# Neural-network predictions for real and hypothetical materials

Calculations on Zn4P6N12S (I-43m) with ML-HSE06 yield a high-frequency relative permittivity of 4.04.

Calculations on PdZnRbOF5 (Imma, #74) with ML-PBE0 yield a high-frequency relative permittivity of 2.74.

Calculations on Mg3(SbO4)2 (P21/c) with ML-r2SCAN+U and HSE06 yield a high-frequency relative permittivity of 3.09.

With ML-r2SCANh, we obtain for Nb8MnLa2Cs3O20 (I-4, #82) a high-frequency relative permittivity of 6.11.